crystal & symmetry & theory & resistivity ρ at 300 K [μΩ·cm] \\
\hline
Si$_4$VY & #55 & ML-DFT (PBEsol) & 67 \\
Bi$_2$HgN$_2$Zr$_4$ & #26 & ML-r2SCAN meta-GGA & 47 \\
Ca$_2$P$_5$Th$_4$ & #164 & ML-DFT (PBEsol) & 39 \\
Y4TaN5 & I4 & ML-r2SCAN meta-GGA & 28 \\
Ag$_2$Cu$_9$Mg$_8$ & #166 & ML-r2SCAN meta-GGA & 6 \\
HMnN$_3$V$_5$ & #8 & ML-r2SCAN meta-GGA & 59 \\
LiCu2Ge & Cmcm & ML-r2SCAN meta-GGA & 10 \\
ZnRu2O5 & C2/c & ML-r2SCAN meta-GGA & 90 \\
GeIr$_5$Ni$_2$ & #62 & ML-r2SCAN meta-GGA & 52 \\
Bi$_2$HfSn$_2$Ti & #217 & ML-r2SCAN meta-GGA & 67 \\
Al$_3$Ga$_2$Zn & #2 & ML-DFT (PBEsol) & 5 \\
Ag$_2$Ir$_2$Nd & #139 & ML-r2SCAN meta-GGA & 21 \\